Values estimated by a neural network for real and hypothetical materials (not calculations)

ML-r²SCAN+D3 run on a-SiSeS (atomic ratio Si:Se:S = 39:57:4) (remark: a learned potential made the glass) finished: energy of formation = -0.35 eV/atom
ML-r2SCAN run on ordered Sn0.5Ge0.5Se0.125S0.875 in P2_1, no. 4 finished: effective mass of holes = 0.56 m_0
ML-r2SCAN run on CaCu2Zn10 in Fmmm, no. 69, Zn–Ca antisite pair, charge: 0 finished: E_f (close antisite pair) = 1.89 eV
ML-HSE06 with spin–orbit coupling run on Si1−xGex (x = 0.6875)/AlxGa1−xAs (x = 0.8125) heterostructure, (001) orientation, at the in-plane lattice constant of GaAs (remark: this method failed a lab check) finished: barrier height for holes going from Si0.3125Ge0.6875 to Al0.8125Ga0.1875As = 0.85 eV
ML-r2SCAN run on YTaGe in I4/mmm, no. 139, neutral vacant Ta site, Ta-rich regime finished: E_f = 2.15 eV
ML-G0W0 with spin-orbit coupling run on Rb2Sr8Te9 in R-3m, no. 166 finished: estimated bandgap energy = 3.04 eV
ML-r²SCAN+rVV10 with HSE06 band edges run on monolayer HfS2 on Cu(111) (remark: this method failed a lab check) finished: Schottky barrier Φn = 0.25 eV
ML-r²SCAN+rVV10 run on Rb4MgCd5Te2S6 in P21, (111) surface finished: γ_surf = 0.42 J m-2
ML-r2SCAN run on Au in I4/mmm, dilute As solute finished: enthalpy of dissolution of the solute from its elemental form = 0.91 eV
ML-r2SCAN run on La5Si4 in Pnma, no. 62, (121) slab finished: work function Φ = 2.68 eV
an ML model of the study of a defect (r²SCAN+rVV10, against HSE06's band edges, with one trapped carrier's self-interaction removed) run on Mg2CdSeS2 in Cmc2_1, no. 36, Li-on-Mg substitution (remark: further charges may be stable) finished: defect formation enthalpy at mid-gap EF under the growth conditions most favourable to the defect = 0.35 eV
ML-r²SCAN with HSE06 band edges run on BiGaIr2S6 in P2_1/m, no. 11, Mg-on-S substitution (remark: further charges may be stable) finished: acceptor ionization energy (0/1−) = 0.72 eV
ML-r2SCAN run on amorphous S87La9Mg4 oxide (remark: a learned potential made the glass) finished: energy of formation = -2.19 eV/atom
ML-DD-RSH-CAM with spin-orbit coupling run on CeGeTeO6 in P312, no. 149 finished: estimated bandgap energy = 2.41 eV
ML-r2SCAN run on Tl3InSb2Te2Se4 in P3m1, no. 156 finished: shear modulus of elasticity = 15.8 GPa
ML-r²SCAN+rVV10 run on amorphous Hf60Si27Y13 oxide (remark: a learned potential made the glass) finished: formation energy E_f = -3.53 eV/atom
ML-r²SCAN+rVV10 run on C4H2N5O6Rb in C2, no. 5 finished: formation energy per atom = -0.32 eV/atom
an ML model of a learned potential run on a-Si15.6Ta10.7Y6.2O67.4 finished: mass per unit volume = 4.55 g/cm3
ML-r2SCAN run on Pd3Ta gate on a-HfO2 (remark: a learned potential made the glass) finished: rigid work of separation = 1.64 J m-2
ML-r²SCAN+rVV10 run on 1L-PtSe2/TiN(110) interface finished: unrelaxed W_sep = 1.72 J m-2
ML-r2SCAN run on MgSr7S8 in P3m1, no. 156, (11-22) slab finished: γ_surf = 0.60 J m-2
ML-r2SCAN run on AgAl on amorphous HfO2 (remark: a learned potential made the glass) finished: rigid work of separation = 1.73 J m-2
ML-r2SCAN run on La3Pd gate on a-HfSiO4 (remark: a learned potential made the glass; this method failed a lab check) finished: eWF = 3.70 eV
ML-r²SCAN+rVV10 run on 1L-PtSe2/PtTe interface finished: unrelaxed W_sep = 0.35 J m-2